Estimated by a model fitted to DFT

Calculations on Ti(0001) on NbC(001) (rock salt structure) with ML-predicted r²SCAN+rVV10 (remark: this method has passed no lab check, and failed one on pairs that react) yield a work of separation of 4.06 J/m².
Calculations on Pm-3m NiAl(111)/Cmcm Fe3Al2Si4(010) with ML-predicted r²SCAN+rVV10 yield a work of separation of 3.65 J/m².